- Hf2WRu5B2 [Cmmm]: ML-DFT-r2SCAN colour parameter L* 79
- Ni2Au2Sn [P4/mbm]: ML-DFT-r2SCAN colour parameter L* 80
- ordered Ca0.75Sr0.25Al2 [P3m1]: ML-DFT-r2SCAN colour parameter L* 80
- Ta4As3 [Cmcm]: ML-DFT-r2SCAN colour parameter L* 77
- Sc2Ir3C [R-3m]: ML-DFT-r2SCAN colour parameter L* 81
- Sr2LaPt4Ga3 [P-4m2]: ML-DFT-r2SCAN colour parameter L* 76
- YbZr2Ni2P4Pd5 [Pmn21]: ML-DFT-r2SCAN colour parameter L* 75
- Ca6SnP2Pb [C2/m]: ML-r2SCAN+rVV10 colour parameter L* 68
- Mg5Zn35In14Ga2As8 [Pbam]: ML-DFT-r2SCAN colour parameter L* 87
- CaRhPdBi2 [I-4m2]: ML-DFT-r2SCAN colour parameter L* 72
- Mg3NiP3 [C2/m]: ML-DFT-r2SCAN colour parameter L* 64
- Sc4ZnNTe2 [Amm2]: ML-r2SCAN+rVV10 colour parameter L* 66